Approximate values from a learned model for known or invented materials (not simulated directly).

Crystal & Symmetry & System & Theory & Remark & Result \\
\hline
Ti2TaIn & Cmcm & - & ML-r²SCAN & - & shear modulus 60 GPa \\
non-crystalline SiAsSbTe (atomic ratio Si:As:Sb:Te = 14:20:16:50) & - & - & ML-r2SCAN+D3 & a learned potential made the glass & estimated E_g excluding tail states 1.15 eV \\
Fe5Ir3 & Cmmm & neutral Fe vacancy, Fe-rich & ML-r²SCAN & - & ΔE_f 1.81 eV \\
PrY2V2CO7 & Pmmm & - & ML-r²SCAN & 4f levels left out & estimated energy gap 0.00 eV \\
amorphous Sc0.6Si0.4O1.46N0.16 on 4H-SiC & - & - & ML-r2SCAN with hybrid band edges & a learned potential made the glass; this method failed a lab check & barrier height for electrons going from 4H-SiC to Sc0.6Si0.4O1.46N0.16 1.44 eV \\
Li5Bi2VS8 & P-42m & - & ML-GW (G₀W₀@r2SCAN) & - & estimated energy gap 2.37 eV \\
Y5Cu6GeAs2S12 & I4mm & (103) slab & ML-r²SCAN & - & r²SCAN adsorption energy of H -0.56 eV \\
Ta2Si(112) covered by Bi(0001) & - & - & ML-r2SCAN+rVV10 & this method failed a lab check & reversible work per unit area to separate the interface into two free surfaces 1.59 J/m^2 \\
amorphous Zn34Mg26Sn24Ag16 oxide & - & - & ML-r²SCAN & a learned potential made the glass & total dielectric constant (electronic + ionic) 13.6 \\
Ba4TeP2Pt3S11 & P-3m1 & - & ML-HSE & - & high-frequency relative permittivity 5.77 \\
TiSi(001) covered by Ta(110) & - & - & ML-r2SCAN+rVV10 & this method failed a lab check & reversible work per unit area to separate the interface into two free surfaces 4.01 J/m^2 \\
MnFe5Si2 & P4/mmm & (101) surface & ML-r²SCAN & - & surface formation energy 2.14 J/m^2 \\
Mn(N2H4)(TeO4) & Pccn & - & ML-r²SCAN & - & bulk modulus K 41.4 GPa \\
cubic SnTe(110) with a rhombohedral GeTe(11-20) overlayer & - & - & ML-r2SCAN+rVV10 & this method failed a lab check & work per unit area to separate the interface into two free surfaces 0.58 J/m^2 \\
CuPd & P-3m1 & - & ML-r2SCAN+rVV10 & - & shear modulus 59 GPa \\
two-layer LuGaBr slab & - & - & ML-r2SCAN+rVV10 & this method failed a lab check & energy per unit area required to separate the layers 0.254 J/m^2 \\
Mg2ZrSe4 & Cmmm & - & ML-G0W0 with spin-orbit coupling & - & estimated energy gap 1.99 eV \\
ZnIBr & Ima2 & - & ML-r2SCAN+rVV10 & - & m_e* 0.38 m_0 \\
Na3GaAs2 & Ibam & - & ML-HSE & - & estimated energy gap 1.33 eV \\
TaBiSb2O9 & R-3 & (01-12) slab, from the bulk band edges & ML-r²SCAN & - & IP 7.11 eV \\
MgCdCu2Ge2 & Cmm2 & - & ML-r²SCAN & - & bulk modulus K 82 GPa \\
In15Cu6Ir10Au3 & R-3m & (11-20) surface & ML-r²SCAN & - & r²SCAN adsorption energy of N 0.09 eV \\
SrB2Se4 & Fddd & antisite Sr on the B sublattice, Δμ at the growth limit of lowest defect ΔH_f & ML-r2SCAN+rVV10 with HSE06 band edges & further charges may be stable & formation energy with the Fermi level at midgap 2.55 eV \\
Ag6W3O8(TeO3)4 & C2/c & Mn on the Te site & ML-HSE & further charges may be stable & (+1/0) charge transition level above the VBM 0.33 eV \\
non-crystalline AsSbSeS (atomic ratio As:Sb:Se:S = 12:28:37:23) & - & - & ML-r2SCAN+rVV10 & a learned potential made the glass & mass density ρ_m 4.58 g/cm³ \\
CsMnFeF6 & Imma & - & ML-HSE & - & estimated energy gap 1.96 eV \\
Ta4Al13Fe4Os6Ru9 & P4/mmm & - & ML-r²SCAN & - & estimated energy gap 0.00 eV \\
Ge3P2SO2 & P1 & - & ML-DD-r2SCANH with spin-orbit coupling & - & estimated energy gap 2.79 eV \\
Zn2Al2PN5 & Pc & - & ML-r2SCAN+rVV10 & - & enthalpy of formation -1.04 eV atom⁻¹ \\
C10H13N3O6 & P1 & antisite C on the H sublattice & ML-HSE & further charges may be stable & (+1/0) charge transition level above the VBM 1.83 eV \\
amorphous Hf61Zr18Al11La10 oxynitride with 6% N & - & - & ML-r2SCAN+rVV10 & a learned potential made the glass & modulus of elasticity 139 GPa \\
NiP & C2/m & (001) slab & ML-r²SCAN & - & work function φ 5.23 eV \\